Estimates, from a fitted model

Columns: ML-estimated Debye temperature [K]; ML-estimated formation enthalpy [eV/at.]; ML-estimated thermal conductivity λ [W m⁻¹ K⁻¹]
V$_3$CoC$_2$ = 643, -0.43, 22.3
Zn$_2$GeSiAs$_4$ = 335, -0.23, 7.5
CeMgCu$_4$ = 273, -0.18, 20.6
Zr(CoSn)6 = 381, -0.22, 12.8
LuIn2O4 = 384, -2.59, 6.9
TaGeNi$_2$ = 231, -0.40, 9.4
Ca$_2$MnZn$_2$As$_2$O$_2$ [No. 139] = 273, -1.57, 2.26
CrInS$_3$ = 288, -0.82, 2.02
terbium nickel antimonide (TbNi4Sb12) = 263, -0.31, 10.4
Ca$_2$CdPt$_2$ = 222, -0.77, 53
NdSiBiS2O3 = 318, -2.21, 1.54
YNb$_2$Si$_2$C = 472, -0.73, 19.0
RbPt$_{1.4}$Mn$_{0.6}$S$_3$ [No. 166] = 175, -0.81, 2.18
YRu$_{2.85}$Co$_{0.15}$Si$_2$ [No. 176] = 459, -0.74, 9.1
CePdTe$_4$ = 182, -0.85, 2.04
TiIrIn = 264, -0.58, 6.2
Ba0.42Ni4Sb10Sn2 = 254, -0.25, 12.1
Ag$_2$BaSnTe$_4$ = 142, -0.64, 0.480
ScNbZr = 256, -0.07, 15.7
TiSn2 = 309, -0.34, 27.3
F$_2$ [No. 194] = 156, -0.22, 2.47
Mn$_2$Sb$_{0.83}$Bi$_{0.17}$ = 217, -0.10, 3.70
NaZrCu$_5$ = 290, -0.07, 29.6
Rh$_{2.64}$Fe$_{0.36}$P = 333, -0.59, 10.0